None of the values below was calculated or measured; each is a machine-learned estimate of what the named method would yield. Some random noise has been added.

Applied to Se on the Si sublattice sitting between the Yb (fcc) film and the Si(110) surface (remark: an idealized interface), surrogate r2SCAN gives the best-site segregation energy as about -2.45 eV.
Within the surrogate HSE06 approximation, the pairwise binding energy for a complex of the vanadium-on-Ce substitution and Bi occupying one O site at nearest-neighbour separation in fluorite CeO2 (remark: all defects neutral) takes the value 4.9 eV.
Using surrogate r2SCAN, we find that the film-substrate work of separation (including relaxation, with the impurity remaining on the surface where it is more stable) for Cd(0001) on LiNbO3(11-20) (lithium niobate structure) with C at 12.2 atoms per nm² trapped beneath the film (remark: not checked against measurements) is 0.6 J/m2.
Here the binding energy (drop in energy from two distant neutral defects to one neutral pair) for Bi occupying one Ti site and Mo substituting for Ti in adjacent positions in the tetragonal SrTiO3 lattice is given by surrogate HSE06 as 2.8 eV.
For a system consisting of a layer of Pt(111) on a substrate of rock salt-type VN(001) with O at an areal density of 4.3 nm^-2 sandwiched between them (remark: this method has passed no lab check, and failed one on pairs that react), the surrogate r2SCAN+rVV10 relaxed separation work is about 0.7 J/m2.
System: Ag at a site normally held by Si next to substitutional Y on the Ge site in SiGe; functional: surrogate HSE06; complex binding energy (sum of the two neutral formation energies minus that of the neutral pair): 2.40 eV.
We consider an extra Co atom between lattice sites where TiGe2 (C54) meets Si(111) (remark: an idealized interface), for which the surrogate r2SCAN segregation energy (dopant energy at the best interface site minus that inside the semiconductor) is about -2.18 eV.
[surrogate r2SCAN] The interface segregation energy (referenced to the dopant inside the semiconductor, negative if the best interface site attracts it) for an extra vanadium atom between lattice sites at the Ge(110) face beneath a layer of ZrSi2 (remark: an idealized interface) is -3.32 eV.
The surrogate r2SCAN result for the solute segregation energy (energy with the dopant at its preferred interface site less that with it in the semiconductor) of a substitutional Al atom at the interface of amorphous ZrO1.71N0.19 on SiGe3(001) (remark: an idealized interface; a learned potential made the glass) is about -0.48 eV.
What does surrogate HSE06 give for the neutral binding energy (referenced to the two isolated neutral defects, positive if pairing is favoured) of rutile TiO2 containing the La_Ti substitutional defect and interstitial W as nearest neighbours? 3.8 eV.
Using surrogate HSE06, we find that the association energy (energy released on pairing, with all species neutral) for the first-neighbour pair formed by Bi substituting for O and one B atom in an interstitial position in HfSiO4 (I41/amd) is 3.5 eV.
We consider the Ir/Si(111) interface with the Sc interstitial (remark: an idealized interface), for which the surrogate r2SCAN energy of segregation (dopant at the optimal interface site minus dopant in the semiconductor) is -2.73 eV.
